Read every value below as a machine-learned estimate of what the stated method would give, not as a calculation or measurement. Some random noise has been added.

Question: For the Ag (111)-on-B-terminated CuAl2-structured W₂B (001) interface carrying 7.6 F atoms per square nanometre (remark: this method has passed no lab check, and failed one on pairs that react), what is the relaxed interfacial work of separation in surrogate r²SCAN+rVV10? Answer: about 1.17 J/m2.
The predicted incremental binding energy (separate cluster and interstitial minus the combined complex, all neutral) for a single Fe interstitial added to the vacancy-centred Al4V cluster in Si, using surrogate HSE06, is 2.47 eV.
With exchange and correlation described by surrogate r2SCAN, the bulk-to-interface segregation energy for an interstitial Cu atom at an interface site in the Ag₃Sn (relaxed from COD 9011118)/Si (001) stack (remark: an idealized interface) is about -0.83 eV.
Surrogate r2SCAN predicts the relaxed separation work (lower of the values for leaving the impurity on the film or on the substrate) for Pb (111)/rhombohedral trifluoride-structured AlF₃ (01-12) with Ti at an areal density of 5.2 nm^-2 between film and substrate (remark: not checked against measurements) to be about 0.07 J/m2.
Turning to one B atom in place of a host Si atom at the Si (111) face beneath a layer of Mo₃Ge (remark: an idealized interface), the surrogate r2SCAN interfacial dopant segregation energy amounts to -0.7 eV.
As for Cl on S's site next to interstitial Fe in 2H-MoS2 (P63/mmc), the E_bind (neutral pair from neutral constituents, isolated defects minus complex) with surrogate HSE06 comes out at about 0.28 eV.
Our surrogate r2SCAN estimate of the best-site segregation energy (interface minus semiconductor interior) for the Ag interstitial placed at the V₃Ge-on-Si (110) interface (remark: an idealized interface) is -2.2 eV.
